Surrogate-model predictions for known or invented materials (not calculations):

Task: estimate the ML-DFT-r2SCAN result for Ca6 Pd5 (Immm).
Answer: estimated VBM–CBM gap 0.00 eV

Q: What does ML-DFT-r2SCAN give for a-Zr53Nb19Cu19N9 (remark: a learned potential made the glass)?
A: The formation energy E_f is -0.24 eV per atom.

Task: estimate the ML-r²SCAN+rVV10 result for Cl8 In2 K1 Tl1 (R-3).
Answer: estimated VBM–CBM gap 4.11 eV

Task: estimate the ML-DFT-r2SCAN result for YIn9Sn3Te3O30 (Cmmm) (remark: without LO-TO splitting).
Answer: top zone-centre optical mode 778 cm⁻¹

Task: estimate the ML-DFT-r2SCAN result for the Ge2 O5 W1(001) surface (P-1).
Answer: IP 5.98 eV

Q: What does ML-DFT-r2SCAN give for a neutral silver vacancy in Ag2 Ge1 Hg1 S4 (P21/m) (Ag-rich regime)?
A: The formation energy E_f is 0.72 eV.

Task: estimate the ML-HSE06 + SOC result for a Ge/Ge0.96875Si0.03125 heterostructure, (001) orientation, at the in-plane lattice constant of GaAs (remark: this method failed a lab check).
Answer: valence band discontinuity ΔE_v (positive if higher in Ge) 0.02 eV

Task: estimate the ML-r²SCAN+rVV10 with HSE06 band edges result for Fm-3m Al(110) on Fm-3m Na2Te(110) (remark: this method failed a lab check).
Answer: n-type Schottky barrier height 0.70 eV

Task: estimate the ML-r²SCAN+U result for B6 Fe1 N18 Sr7 (R-3) (remark: without LO-TO splitting).
Answer: top zone-centre optical mode 1819 cm⁻¹

Task: estimate the ML-HSE06 + SOC result for InAs/CdS0.625Se0.375 on InP(110) (remark: this method failed a lab check).
Answer: valence band discontinuity ΔE_v (positive if higher in InAs) 1.27 eV

Q: What does ML-DFT-r2SCAN give for the Ge1 K1 Na3 O10 Pb3 Rh2(0001) surface (P-3m1)?
A: The γ_surf is 0.44 J m-2.

Q: What does ML-r²SCAN+rVV10 give for amorphous Sb77Ga23 oxide (remark: a learned potential made the glass)?
A: The E-modulus is 86 GPa.

Q: What does ML-r²SCAN+rVV10 give for a neutral magnesium vacancy in Bi3 Mg4 Rb1 (P4/mmm) (Mg-rich regime)?
A: The formation energy E_f is 1.77 eV.

Task: estimate the ML-r²SCAN+rVV10 with HSE06 band edges result for a rhombohedral CdCl2(0001)/trigonal BaMg2Sb2(0001) stack, lattice match 2.
Answer: valence band discontinuity ΔE_v (positive if higher in CdCl2) -4.69 eV

Task: estimate the ML-r²SCAN+rVV10 result for CoAl(110) on BaO-ended BaSnO3(001) (cubic perovskite structure) (remark: this method failed a lab check).
Answer: reversible work per unit area to separate the interface into two free surfaces 0.79 J m-2

Task: estimate the ML-DFT-r2SCAN result for Cd1 F8 Hf1 Li2 (R3m).
Answer: formation enthalpy -3.42 eV per atom

Q: What does ML-DFT-r2SCAN give for a film of Ta3Mo on amorphous Al2O3 (remark: a learned potential made the glass; this method failed a lab check)?
A: The eWF is 3.90 eV.

Task: estimate the ML-r²SCAN+rVV10 result for body-centered cubic Li(100)/hexagonal InN(11-20) (remark: this method failed a lab check).
Answer: work per unit area to separate the interface into two free surfaces 2.19 J m-2

Q: What does ML-RPBE give for the Ir3 Pt1(112) surface (I4/mmm)?
A: The adsorption energy of OH calculated with the RPBE functional is 0.65 eV.

Task: estimate the ML-r²SCAN+rVV10 result for single-layer WSSe (S side down) supported on Os(10-10).
Answer: work of adhesion W_adh for rigid separation 1.57 J m-2

Task: estimate the ML-r²SCAN+rVV10 result for the Nb(110)/In2O3(0001) (corundum type) interface (remark: this method failed a lab check).
Answer: reversible work per unit area to separate the interface into two free surfaces 2.59 J m-2

Task: estimate the ML-r²SCAN+rVV10 result for Ca1 In2 Se4 (Fd-3m).
Answer: electron effective mass 0.223 m₀

Q: What does ML-r²SCAN+rVV10 give for amorphous Si68Fe32 oxide (remark: a learned potential made the glass)?
A: The E-modulus is 62 GPa.

Task: estimate the ML-DFT-r2SCAN result for Au2 Cu27 O1 Zr3 (Cmcm).
Answer: ħω_p 3.39 eV